# Predictions of a model fitted to DFT for materials that may not exist

[ML-r2SCAN] (11-20) trigonal Mg2BeAs2 surface [P3m1]: surface energy = 0.7 J/m²
[ML-r2SCAN] (100) orthorhombic Ti3GeO8 surface [Cmmm]: ionization potential = 7.7 eV
[ML-r2SCAN with HSE06 band edges] MgCN2 [P63/mmc], S on N's site (remark: further charges may be stable): transition level above valence band (+1/0) = 2.7 eV
[ML-r2SCAN+U+rVV10] La2Ni2O5 [P42/m]: hole mass = 8 m_e
[ML-r2SCAN with HSE06 band edges] monoclinic CdSiAsP [Cc], In-for-Cd substitution, in the growth regime where the defect forms most readily (remark: further charges may be stable): formation energy with Fermi level in mid gap = 0.3 eV
[ML-r2SCAN+rVV10] film of CuZn(110) on TiN(001) (remark: this method failed a lab check): work of separation = 1.6 J/m²
[ML-r2SCAN+rVV10] Ba2Zn2Bi2O [P63/mmc], Bi and Zn on each other's sites, charge: 0: energy to exchange two nearby atoms = 2.7 eV
[ML-r2SCAN+rVV10] tetragonal YAgSe2 [P-421m]: hole mass = 0.6 m_e